# Neural-network predictions for known or invented materials (not simulated directly)

ML-r²SCAN run on Y5Cu4Ag (space group P4/mmm) finished: ε2 at 1.25 eV excluding the intraband (Drude) term = 12
ML-r²SCAN run on Ba4InV3O12 (space group Im-3m) finished: ε2 at 1.25 eV excluding the intraband (Drude) term = 0.7